Machine-learning estimates for materials that may not exist (not first-principles results):

We ran ML-r2SCAN+rVV10 with HSE06 band edges on the VN(100)/monolayer α-In2Se3 (tetrahedral In down) junction (remark: this method failed a lab check) and found that its Schottky barrier height for electrons is 0.0 eV.
We ran ML-r2SCAN+rVV10 with HSE06 band edges on the VS2/monolayer TiS3 junction (remark: this method failed a lab check) and found that its Schottky barrier height for electrons is 0.8 eV.
We ran ML-r2SCAN+rVV10 with HSE06 band edges on the TaN(110)/monolayer MoSSe (S side down) junction (remark: this method failed a lab check) and found that its Schottky barrier height for electrons is 0.5 eV.
When monolayer MoS2 on HfN(100) is calculated with ML-r2SCAN+rVV10 with HSE06 band edges (remark: this method failed a lab check), the Schottky barrier height for electrons is 0.3 eV.
We ran ML-r2SCAN+rVV10 with HSE06 band edges on monolayer α-In2Se3 (octahedral In down) on CoSi2(111) (remark: this method failed a lab check) and found that its Schottky barrier height for electrons is -0.4 eV.
We ran ML-r2SCAN+rVV10 with HSE06 band edges on the Ca2N/monolayer BiOI junction (remark: this method failed a lab check) and found that its Schottky barrier height for electrons is -0.7 eV.
We ran ML-r2SCAN+rVV10 with HSE06 band edges on the 1T-TaSe2/monolayer BiOI junction (remark: this method failed a lab check) and found that its Schottky barrier height for electrons is 0.2 eV.
When the Zn(0001)/monolayer GaS junction is calculated with ML-r2SCAN+rVV10 with HSE06 band edges (remark: this method failed a lab check), the Schottky barrier height for electrons is 0.6 eV.
We ran ML-r2SCAN+rVV10 with HSE06 band edges on monolayer PtS2 on Zn(10-10) (remark: this method failed a lab check) and found that its Schottky barrier height for electrons is 0.8 eV.
When monolayer Bi2Se3 on Fe(110) is calculated with ML-r2SCAN+rVV10 with HSE06 band edges (remark: this method failed a lab check), the Schottky barrier height for electrons is -0.6 eV.
When the Ti(0001)/monolayer MoSSe (S side down) junction is calculated with ML-r2SCAN+rVV10 with HSE06 band edges (remark: this method failed a lab check), the Schottky barrier height for electrons is 0.8 eV.
When monolayer PtS2 on Ni(100) is calculated with ML-r2SCAN+rVV10 with HSE06 band edges (remark: this method failed a lab check), the Schottky barrier height for electrons is 1.3 eV.
We ran ML-r2SCAN+rVV10 with HSE06 band edges on monolayer SnS on Re(0001) (remark: this method failed a lab check) and found that its Schottky barrier height for electrons is 0.9 eV.
We ran ML-r2SCAN+rVV10 with HSE06 band edges on the Cu(110)/monolayer BiOBr junction (remark: this method failed a lab check) and found that its Schottky barrier height for electrons is -0.6 eV.
We ran ML-r2SCAN+rVV10 with HSE06 band edges on the Ru(10-11)/monolayer GeS junction (remark: this method failed a lab check) and found that its Schottky barrier height for electrons is 0.8 eV.
When the Cu(100)/monolayer SnO junction is calculated with ML-r2SCAN+rVV10 with HSE06 band edges (remark: this method failed a lab check), the Schottky barrier height for electrons is 1.6 eV.
When the PtTe/monolayer ZrNCl junction is calculated with ML-r2SCAN+rVV10 with HSE06 band edges (remark: this method failed a lab check), the Schottky barrier height for electrons is 0.3 eV.
When the TiN(110)/monolayer PdS2 junction is calculated with ML-r2SCAN+rVV10 with HSE06 band edges (remark: this method failed a lab check), the Schottky barrier height for electrons is 0.9 eV.
We ran ML-r2SCAN+rVV10 with HSE06 band edges on monolayer MoSSe (S side down) on Fe(100) (remark: this method failed a lab check) and found that its Schottky barrier height for electrons is 0.5 eV.
We ran ML-r2SCAN+rVV10 with HSE06 band edges on the Mo(110)/monolayer ZrS3 junction (remark: this method failed a lab check) and found that its Schottky barrier height for electrons is 0.0 eV.
We ran ML-r2SCAN+rVV10 with HSE06 band edges on the AuAl2(111)/monolayer MoTe2 junction (remark: this method failed a lab check) and found that its Schottky barrier height for electrons is 0.5 eV.
When monolayer HfSe2 on Pd(110) is calculated with ML-r2SCAN+rVV10 with HSE06 band edges (remark: this method failed a lab check), the Schottky barrier height for electrons is 0.4 eV.
We ran ML-r2SCAN+rVV10 with HSE06 band edges on the CoSi2(110)/monolayer Bi2Te3 junction (remark: this method failed a lab check) and found that its Schottky barrier height for electrons is -0.6 eV.
When monolayer ZrS3 on Ga(010) is calculated with ML-r2SCAN+rVV10 with HSE06 band edges (remark: this method failed a lab check), the Schottky barrier height for electrons is 0.1 eV.
We ran ML-r2SCAN+rVV10 with HSE06 band edges on the TaC(100)/monolayer PtTe2 junction (remark: this method failed a lab check) and found that its Schottky barrier height for electrons is 0.5 eV.
We ran ML-r2SCAN+rVV10 with HSE06 band edges on the TiC(100)/monolayer WSi2N4 junction (remark: this method failed a lab check) and found that its Schottky barrier height for electrons is 1.4 eV.
We ran ML-r2SCAN+rVV10 with HSE06 band edges on the AuIn2(111)/monolayer SnS junction (remark: this method failed a lab check) and found that its Schottky barrier height for electrons is 0.8 eV.
When monolayer HfSe2 on AuAl2(111) is calculated with ML-r2SCAN+rVV10 with HSE06 band edges (remark: this method failed a lab check), the Schottky barrier height for electrons is 0.2 eV.
We ran ML-r2SCAN+rVV10 with HSE06 band edges on the Pd(100)/monolayer BiOI junction (remark: this method failed a lab check) and found that its Schottky barrier height for electrons is -0.2 eV.
When the ZrTe2/monolayer MoSi2N4 junction is calculated with ML-r2SCAN+rVV10 with HSE06 band edges (remark: this method failed a lab check), the Schottky barrier height for electrons is 1.4 eV.
When monolayer PbI2 on Mo(100) is calculated with ML-r2SCAN+rVV10 with HSE06 band edges (remark: this method failed a lab check), the Schottky barrier height for electrons is 1.2 eV.
We ran ML-r2SCAN+rVV10 with HSE06 band edges on monolayer SnO on Nb(100) (remark: this method failed a lab check) and found that its Schottky barrier height for electrons is 1.9 eV.